Rough figures, taken from calculations and perturbed at random

The Si_Al-N_i complex in wurtzite AlN was studied in approximate HSE06 (remark: the host may rearrange around Si_Al–N_i(-2)), where its binding energy of the pair in charge state -2 equals 1.66 eV.

Within approximate HSE06, the Ga_In-N_O pair in bixbyite In2O3 is found to have a binding energy (positive if they attract) (Ga_In(0) + N_O(0) → Ga_In–N_O(0)) of -0.01 eV.

Magnesium replacing a titanium atom paired with nitrogen replacing an oxygen atom in anatase TiO2 was studied in approximate HSE06 (remark: Mg_Ti–N_O(+5) has rearranged away from the named sites; Mg_Ti–N_O(+5) may not be converged), where its binding energy (positive if they attract) (Fermi level at mid-gap) equals 1.68 eV.

A C atom occupying a N site next to C at a N site in α-GaN was studied in approximate HSE06, where its binding energy (positive if they attract) (C_N(-1) + C_N(0) → C_N–C_N(-1)) equals 0.54 eV.

The 1NN complex of Ba at a site normally held by Hf with Ba on the Hf sublattice in m-HfO2 was studied in approximate HSE06 (remark: the host may rearrange around Ba_Hf(0)), where its reaction energy gain for Ba_Hf(0) + Ba_Hf(0) → Ba_Hf–Ba_Hf(0) equals 1.73 eV.

Hf substituting for Zr in the first coordination shell of the Sc-on-Zr substitution in monoclinic ZrO2 was studied in approximate HSE06, where its binding energy (positive if they attract) (Hf_Zr(0) + Sc_Zr(0) → Hf_Zr–Sc_Zr(0)) equals 0.24 eV.

An empty Si lattice site with O occupying one C site as its nearest neighbour in 4H-SiC was studied in approximate HSE06 (remark: v_Si can rearrange into a lower defect), where its binding energy (positive if they attract) (O_C(0) + v_Si(-2) → O_C–v_Si(-2)) equals 5.08 eV.

Hf on the Si site paired with a missing O atom in alpha-quartz SiO2 was studied in approximate HSE06, where its binding energy in the neutral charge state equals -0.38 eV.

Within approximate HSE06, the 1NN complex of the Se-on-S substitution with the Ti_Mo substitutional defect in 2H-MoS2 is found to have a binding energy with pair and constituents neutral of 0.23 eV.

Within approximate HSE06, the Y-on-Ca substitution in the first coordination shell of one La atom in place of a host Ca atom in CaF2 (Fm-3m) (remark: the host may rearrange around La_Ca–Y_Ca(-1); the host may rearrange around Y_Ca(-1)) is found to have an energy gain upon La_Ca(0) + Y_Ca(-1) → La_Ca–Y_Ca(-1) of 1.44 eV.

A complex of an aluminum atom occupying a hafnium site and strontium at a hafnium site in Hf0.5Zr0.5O2 in hafnia's polar orthorhombic form, with Hf and Zr in alternate (001) planes was studied in approximate HSE06 (remark: the host may rearrange around Al_Hf–Sr_Hf(0)), where its neutral-state association energy equals 1 eV.

The Sn_Ga-Zn_Ga complex in beta-Ga2O3 was studied in approximate HSE06, where its binding energy (positive if they attract) (between neutral defects) equals 3.17 eV.

Within approximate HSE06, the nearest-neighbour configuration of substitutional La on the Sr site and Mg on the Ti sublattice in tetragonal SrTiO3 (remark: sensitive to the host's soft mode; the perfect host can distort, which the reference lacks) is found to have a defect-pair binding energy for La_Sr(+1) + Mg_Ti(-2) → La_Sr–Mg_Ti(-1) of -0.23 eV.

A nearest-neighbor pair of a S vacancy and a S vacancy in cubic ZnS was studied in approximate HSE06, where its binding energy (positive if they attract) (v_S(0) + v_S(+2) → v_S–v_S(+2)) equals 0.2 eV.

A nearest-neighbor pair of Si in place of one As atom and S substituting for As in ZB GaAs was studied in approximate HSE06, where its defect-pair binding energy for S_As(+1) + Si_As(-1) → S_As–Si_As(0) equals 0.08 eV.

Within approximate HSE06, Zn substituting for Al beside a Hf_Al substitution in α-Al2O3 is found to have a binding energy of the pair in charge state +1 of 0.55 eV.

The Sn_Si-Si_i complex in silicon was studied in approximate HSE06, where its neutral binding energy equals -0.26 eV.

Within approximate HSE06, a complex of the Al-on-B substitution and substitutional Si on the B site at nearest-neighbour separation in h-BN (P63/mmc) is found to have a binding energy of the pair in charge state +1 of 0.3 eV.

Within approximate HSE06, an O interstitial beside an O atom at an interstitial site in germanium is found to have a binding energy evaluated at the conduction band's bottom of 0.44 eV.

Within approximate HSE06, a single Mg atom replacing Sc in the first coordination shell of substitutional Zr on the Sc site in cubic Sc2O3 (Ia-3) is found to have a binding energy with pair and constituents neutral of 4.72 eV.